In0.9375Ga0.0625As/In0.3125Al0.6875As on InP(001) by ML-HSE06 with spin–orbit coupling (remark: this method failed a lab check) -> barrier height for holes going from In₀.₉₃₇₅Ga₀.₀₆₂₅As to In₀.₃₁₂₅Al₀.₆₈₇₅As 0.41 eV
AuSi7O16 in C2 by ML-r2SCAN+rVV10 -> incompressibility 39.0 GPa